These calculated values have been blurred a little, so none is exact

1. HfO2 (space group Pca21), Si on Hf's site next to Ti on Hf's site: approximate HSE06 binding energy (positive if they attract) (Si_Hf(+1) + Ti_Hf(0) → Si_Hf–Ti_Hf(+1)) 0.38 eV
2. sapphire (Al<sub>2</sub>O<sub>3</sub>), Si<sub>Al</sub>–N<sub>O</sub> pair: approximate HSE06 binding energy (positive if they attract) (N_O(+1) + Si_Al(+1) → N_O–Si_Al(+2)) 0.31 eV
3. diamond-cubic Ge, C<sub>Ge</sub>–As<sub>Ge</sub> pair: approximate HSE06 binding energy (positive if they attract) (Fermi level at mid-gap) -0.65 eV
4. CaF<sub>2</sub> (space group Fm-3m, No. 225), diffusion of interstitial phosphorus, fluorite-type, q=-1: approximate HSE06 migration barrier (within the (1 1 1) plane) 0.03 eV
5. ZB InP, O<sub>P</sub>–O<sub>P</sub> pair: approximate HSE06 binding energy (positive if they attract) (O_P(+1) + O_P(+1) → O_P–O_P(+2)) 0.25 eV
6. GeO<sub>2</sub> (space group P3<sub>1</sub>21, No. 152), diffusion of interstitial potassium, α-quartz, q=+1: approximate HSE06 migration barrier (along [0 0 1]) 0.39 eV
7. cubic Y2O3 (space group Ia-3), Ca on Y's site next to Si on Y's site: approximate HSE06 binding energy (positive if they attract) (Ca_Y(-1) + Si_Y(+2) → Ca_Y–Si_Y(+1)) 1.31 eV
8. zinc-blende ZnS, Vac<sub>S</sub>–Vac<sub>S</sub> pair: approximate HSE06 binding energy (positive if they attract) (Fermi level at mid-gap) 0.63 eV
9. zinc-blende CdTe (space group F-43m, No. 216), Cl<sub>Te</sub>–As<sub>Te</sub> pair: approximate HSE06 binding energy (positive if they attract) (As_Te(-1) + Cl_Te(+1) → As_Te–Cl_Te(0)) 0.93 eV
10. beta-Si<sub>3</sub>N<sub>4</sub>, H<sub>i</sub>–C<sub>N</sub> pair: approximate HSE06 binding energy (positive if they attract) (C_N(-1) + H_i(+1) → C_N–H_i(0)) 2.18 eV
11. diamond cubic Si (space group Fd-3m), S on Si's site next to interstitial O: approximate HSE06 binding energy (positive if they attract) (between neutral defects) 0.32 eV
12. InGaZnO<sub>4</sub> (space group P2/m, No. 10), diffusion of interstitial fluorine, ordered crystalline, q=-1: approximate r²SCAN migration barrier (along [0 1 0]) 1.11 eV
13. GaAs (space group F-43m), Mo migration by the interstitial mechanism, zinc-blende, charge +2, unpaired electrons: 2: approximate r²SCAN (remark: If the spin changes on the way, to 4 unpaired electrons, the barrier in r2SCAN could be as low as 1.17 eV; If the spin changes on the way, to 4 unpaired electrons, the barrier in HSE06 could be as low as 1.20 eV) migration barrier (in all three dimensions) 1.77 eV
14. rutile TiO<sub>2</sub>, H<sub>i</sub>–Al<sub>Ti</sub> pair: approximate HSE06 (remark: sensitive to the host's soft mode) transition level above valence band (0/-1) 2.71 eV
15. rutile SnO<sub>2</sub>, Ta<sub>Sn</sub>–N<sub>O</sub> pair: approximate HSE06 (remark: N_O–Ta_Sn(+6) may not be converged; the host may rearrange around N_O–Ta_Sn(+6)) transition level above valence band (+6/+1) 0.94 eV
16. HfZrO<sub>4</sub> (space group Pc, No. 7), Y<sub>Zr</sub>–Ta<sub>Hf</sub> pair, chemically ordered alloy: approximate HSE06 (remark: some electrons of Ta_Hf–Y_Zr(-3) may be the host's own) binding energy (positive if they attract) (Ta_Hf(-2) + Y_Zr(-1) → Ta_Hf–Y_Zr(-3)) -0.24 eV
17. hexagonal La<sub>2</sub>O<sub>3</sub>, O<sub>i</sub> center: approximate HSE06 (remark: the host may rearrange around O_i(+2)) transition level above valence band (+2/0) 0.77 eV
18. beta-SiC, N<sub>C</sub>–C<sub>Si</sub> pair: approximate HSE06 transition level above valence band (+1/0) 1.47 eV
19. diamond (C), C<sub>i</sub>–Sn<sub>C</sub> pair: approximate HSE06 (remark: Sn_C–C_i(+2) may not be converged; Sn_C–C_i(+1) may not be converged; at or just beyond a band edge in HSE06) transition level above valence band (+2/+1) 0.13 eV
20. sinoite (Si<sub>2</sub>N<sub>2</sub>O), C<sub>N</sub>–C<sub>N</sub> pair: approximate HSE06 binding energy (positive if they attract) (between neutral defects) -0.41 eV
21. Ga<sub>2</sub>O<sub>3</sub> (space group C2/m, No. 12), diffusion of oxygen-site chlorine via oxygen vacancies, β-phase, q=+3: approximate HSE06 (remark: The guest and the vacancy have formal charges of one sign, so they may repel, and be kept together only by the definition) migration barrier (along [0 1 0]) 1.87 eV
22. bixbyite In2O3 (space group Ia-3), Ga on In's site next to Ti on In's site: approximate HSE06 binding energy (positive if they attract) (Ga_In(+1) + Ti_In(+1) → Ga_In–Ti_In(+2)) 0.13 eV
23. SiO2 (space group P3221), Al migration by the interstitial mechanism, α-quartz, charge +1: approximate r²SCAN migration barrier (along [0 0 1]) 1.21 eV
24. cubic BAs, Vac<sub>As</sub>–Si<sub>As</sub> pair: approximate HSE06 (remark: Si_As–v_As(-2) can rearrange into a lower defect; v_As(-1) can rearrange into a lower defect) binding energy (positive if they attract) (Si_As(-1) + v_As(-1) → Si_As–v_As(-2)) -0.46 eV
25. ZrSiO<sub>4</sub> (space group I4<sub>1</sub>/amd, No. 141), diffusion of interstitial nickel, zircon-type, q=0: approximate r²SCAN migration barrier (along [0 0 1]) 0.07 eV
26. w-AlN, Vac<sub>N</sub>–Mg<sub>Al</sub> pair: approximate HSE06 binding energy (positive if they attract) (between neutral defects) 4.64 eV
27. zinc-blende AlAs (space group F-43m), vacancy of Al next to interstitial H: approximate HSE06 (remark: v_Al–H_i can rearrange into a lower defect; v_Al can rearrange into a lower defect) binding energy (positive if they attract) (v_Al(0) + H_i(+1) → v_Al–H_i(+1)) 1.22 eV
28. h-BN, Vac<sub>N</sub>–Mg<sub>B</sub> pair: approximate HSE06 (remark: at or just beyond a band edge in HSE06) transition level above valence band (+2/+1) 0.29 eV
29. cubic Sc<sub>2</sub>O<sub>3</sub>, F<sub>O</sub>–Al<sub>Sc</sub> pair: approximate HSE06 transition level above valence band (0/-1) 5.49 eV
30. wurtzite GaN (space group P6<sub>3</sub>mc, No. 186), Be<sub>i</sub>–As<sub>N</sub> pair: approximate HSE06 (remark: the host may rearrange around As_N–Be_i(0)) transition level above valence band (+2/0) 3.24 eV
31. WS<sub>2</sub> (space group P6<sub>3</sub>/mmc, No. 194), diffusion of interstitial tantalum, bulk 2H, q=0, unpaired electrons: 5: approximate r²SCAN (remark: If the spin changes on the way, to 1 unpaired electrons, the barrier in r2SCAN could be as low as 1.19 eV; If the spin changes on the way, to 1 unpaired electrons, the barrier in HSE06 could be as low as 1.63 eV; If the spin changes on the way, to 3 unpaired electrons, the barrier in r2SCAN could be as low as 1.25 eV; If the spin changes on the way, to 3 unpaired electrons, the barrier in HSE06 could be as low as 1.65 eV) migration barrier (within the (0 0 1) plane) 2.05 eV
32. wurtzite ZnO (space group P63mc), Ag on Zn's site next to a vacancy of O: approximate HSE06 binding energy (positive if they attract) (Ag_Zn(0) + v_O(+2) → Ag_Zn–v_O(+2)) 0.45 eV